Machine-learning estimates, not calculations

formula; theory; remark; work of separation [J/m²]
I4/mmm In (001)/P-3m1 BaMg2Bi2 (10-11) interface; estimated r²SCAN+rVV10; this method failed a lab check: work of separation; 0.6
Pnnm PtGe2 (101)/F-43m ScNiBi (110) interface; estimated r²SCAN+rVV10; this method failed a lab check: work of separation; 1.9
P63/mmc Ti (10-10)/Pmn21 AgCu2PS4 (010) interface; estimated r²SCAN+rVV10; this method failed a lab check: work of separation; 3.7
Pm-3m TiRu(100) on Fm-3m TaN(100); estimated r²SCAN+rVV10; -; 4.9
Cmcm Pd3Te2 (010)/I-4 ZnAl2Se4 (100) interface; estimated r²SCAN+rVV10; this method failed a lab check: work of separation; 0.5
Pnnm PtGe2 (101)/F-43m AgI (110) interface; estimated r²SCAN+rVV10; this method failed a lab check: work of separation; 0.7
K (110) on a BiOCl (001) (matlockite structure) substrate; estimated r²SCAN+rVV10; this method failed a lab check: a work of adhesion's change between two substrates; 0.7
Pnma Nb2C (011)/Pm-3m CoGa (110) interface; estimated r²SCAN+rVV10; -; 2.7
R-3m SnSb2Te4(0001) on P-3m1 Sm2O2S(01-11); estimated r²SCAN+rVV10; -; 0.3
Fd-3m Bi2Ir2O7(111) on P63/m Si3N4(0001); estimated r²SCAN+rVV10; this method failed a lab check: work of separation; 3.4
Pm-3m YZn (100)/R-3m CsICl2 (10-11) interface; estimated r²SCAN+rVV10; this method failed a lab check: work of separation; 2.6
P63/mmc Ti(10-10) on Imm2 Cu2SnTe3(010); estimated r²SCAN+rVV10; -; 2.8
P63/mmc V2AlC (0001)/P-31m CaSb2O6 (11-20) interface; estimated r²SCAN+rVV10; this method failed a lab check: work of separation; 4.8
Mo(110) on YB-ended YB2(11−21) (aluminium diboride structure); estimated r²SCAN+rVV10; this method has passed no lab check, and failed one on pairs that react; 4.3
P4/mcc NbTe4 (110)/I-42d AgAlTe2 (101) interface; estimated r²SCAN+rVV10; this method failed a lab check: work of separation; 0.3
Fm-3m ThP(100) on Pm-3n Nb3Te(100); estimated r²SCAN+rVV10; -; 2.3